Machine-learning estimates, not calculations

We ran ML-HSE06 on a defect pair of a C dopant on a N site and a Sr dopant on a B site (C_N–Sr_B) in B1 N1 [F-43m] (remark: shallow levels aren't counted) and found that its (0/-1) charge transition level above the VBM is 2.28 eV. We ran ML-predicted HSE06 on Ag_i migration in ordered zincblende Si0.5Ge0.5 [F-43m] (net charge 0) and found that its migration barrier is 0.5 eV. We ran ML-estimated HSE06 on a defect pair of an As dopant on a N site and a Ti dopant on a Ga site (As_N–Ti_Ga) in wurtzite GaN [P6_3mc] and found that its binding energy (> 0 is attractive) for As_N[0] + Ti_Ga[+1] ⇌ (As_N-Ti_Ga)[+1] is 0.18 eV. When a defect pair of C in an interstitial position and vanadium in an interstitial position in 2H-WS2 is calculated with surrogate HSE06 (remark: shallow levels aren't counted), the (0/-1) charge transition level above the VBM is 1.39 eV. We ran ML-predicted HSE06 on B on Sc's site next to N on O's site in cubic Sc2O3 [Ia-3] (remark: shallow levels aren't counted) and found that its (+5/+4) charge transition level above the VBM is 0.28 eV. We ran ML-HSE06 on a defect pair of a Ga dopant on a Si site and a Mg dopant on a Si site (Ga_Si–Mg_Si) in beta-Si3N4 [P6_3/m] and found that its binding energy (> 0 is attractive) for neutral pair from neutral constituents is 0.53 eV. When a defect pair of a W dopant on a Mo site and O in an interstitial position (W_Mo–O_i) in molybdenite (MoS2) [P6_3/mmc] is calculated with ML-HSE06, the binding energy (> 0 is attractive) for neutral pair from neutral constituents is -0.04 eV. We ran ML-estimated HSE06 on C on Zn's site next to interstitial Fe in zinc-blende ZnSe [F-43m] and found that its binding energy (> 0 is attractive) for C_Zn[+2] + Fe_i[+1] ⇌ (C_Zn-Fe_i)[+3] is -0.34 eV.